{"compound": "Fe-Al-C glass (27 at.% Al and 9 at.% C, balance Fe)", "method": "ML-r²SCAN", "remark": "a learned potential made the glass; the modulus is about 15% above a fully relaxed glass's", "E-modulus [GPa]": 144}
{"compound": "amorphous tantalum lead silicon oxide (Ta0.61Pb0.32Si0.07O1.985)", "method": "ML-r²SCAN+rVV10", "remark": "a learned potential made the glass", "density [g/cm³]": 7.56}
{"compound": "Al2N4SiZn", "space_group": "#121", "method": "ML-r²SCAN", "static εr": 8.6}
{"compound": "TaSi31", "space_group": "Cm", "system": "(110) surface", "method": "ML-RPBE", "ΔE_ads(OH) at the RPBE level [eV]": -1.13}
{"compound": "CuMg2Sc2(213) surface", "space_group": "#139", "method": "ML-r²SCAN", "E_vac − EF [eV]": 3.45}
{"compound": "MgNi7O8", "space_group": "#156", "system": "Ni interstitial", "method": "ML-DD-RSH-CAM", "remark": "further charges may be stable", "(+1/0) CTL above the VBM [eV]": 4.11}
{"compound": "Al-Ge-Sb glass (19 at.% Ge and 9 at.% Sb, balance Al)", "method": "ML-r²SCAN+rVV10", "remark": "a learned potential made the glass", "formation energy relative to the pure elements [eV per atom]": 0.10}
{"compound": "LiAgGa2O4", "space_group": "P63/mmc", "system": "Yb on Ga's site", "method": "an ML model of the study of a defect (r²SCAN, against HSE06's band edges, with one trapped carrier's self-interaction removed)", "remark": "further charges may be stable", "defect formation energy at mid-gap under the most favorable growth conditions [eV]": 0.95}